ML-r²SCAN+U and HSE06 gives NaZnF₃ [Cmcm] an ionic dielectric constant of 6.0.